Estimated by a model fitted to DFT

According to ML-predicted r2SCAN+rVV10, Pm-3n Nb3Sn(110)/Pnma GdGaO3(001) (remark: this method failed a lab check: work of separation) has a work of separation of 2.9 J/m².

According to ML-predicted r2SCAN+rVV10, P-3m1 PdTe2(0001)/P6_3/mmc Be(0001) has a work of separation of 0.9 J/m².

At the ML-predicted r2SCAN+rVV10 level, R-3m PtCoO2(01-12)/P2_1/c NdPO4(001) (remark: this method failed a lab check: work of separation) shows a work of separation of 1 J/m².

At the ML-predicted r2SCAN+rVV10 level, Pm-3m NiAl(110) on C2/m As2Te3(100) (remark: this method failed a lab check: work of separation) shows a work of separation of 0.7 J/m².

At the ML-predicted r2SCAN+rVV10 level, Pm-3m TiRu(111)/Pnnm Zr2Se(010) shows a work of separation of 3.9 J/m².

According to ML-predicted r2SCAN+rVV10, Sr(001)/rock salt-structured SrO(110) (remark: this method failed a lab check: a work of adhesion's change between two substrates) has a work of separation of 1.1 J/m².

According to ML-predicted r2SCAN+rVV10, P21/c Pd7Se2(10-1) on Cmcm HfGe2(010) has a work of separation of 3.2 J/m².

At the ML-predicted r2SCAN+rVV10 level, P2_1/m ZrS3(001)/Ima2 Ca2Al2O5(010) shows a work of separation of 0.4 J/m².